Learned estimates of DFT results (not simulated directly):

With ML-r2SCAN+rVV10 with HSE06 band edges, we obtain for a vacancy on the Li sublattice in Li₂S₄SnZn (C2/m) (remark: further charges may be stable) a transition level above valence band (0/-1) of 0.7 eV.

With ML-r2SCAN, we obtain for AlB₆InO₁₈Sr₆ (R3̄) an electronic permittivity of 3.0.

Calculations on Al₁₆GaMnMoRh₃ (P4/nmm) with ML-r2SCAN yield a plasma frequency of 2.9 eV.

Calculations on the RhSi(100)/ZrSiO₄(110) contact with ML-r2SCAN+rVV10 with HSE06 band edges (remark: this method failed a lab check) yield an electron barrier of 1.6 eV.

Calculations on Ho5RhTe2 (Pbam) with ML-r2SCAN+rVV10 yield a plasma frequency of 2.1 eV.

With ML-r2SCAN, we obtain for amorphous Al₂O₃ covered by crystalline Mo₃Ta (remark: a learned potential made the glass; this method failed a lab check) an effective work function of 4.2 eV.

With ML-r2SCAN, we obtain for P₆PtY₆Zr (P2₁3) a plasma frequency of 1.8 eV.

With ML-PBEsol, we obtain for Hf₂N₂Ti (P6̄m2) an estimated band gap of 0.0 eV.

With ML-r2SCAN+rVV10, we obtain for the (211) face of PtSSc (F4̄3m) a surface energy of 0.8 J/m².

Calculations on amorphous Al₂O₃ covered by AgMn with ML-r2SCAN (remark: a learned potential made the glass) yield a unrelaxed work of separation of 0.5 J/m².

Calculations on the (221) face of Ag₃Ca₃PdZn₉ (Fm3̄m) with ML-r2SCAN yield a work function of 3.5 eV.

Calculations on LuMnNiS₆ (P3̄) with ML-HSE06 yield an estimated band gap of 0.2 eV.

With ML-HSE06, we obtain for kotoite (magnesium orthoborate) an electronic permittivity of 2.7.

Calculations on a neutral vacancy on the Zn sublattice in Se₄TeZn₅ (R3m) (Zn-rich regime) with ML-r2SCAN yield a formation energy of 2.2 eV.

With ML-r2SCAN, we obtain for Co₂PtS (Cm) an estimated band gap of 0.0 eV.

Calculations on AuIr₂Sr₃Y₃ (P6̄2m) with ML-r2SCAN yield an estimated band gap of 0.0 eV.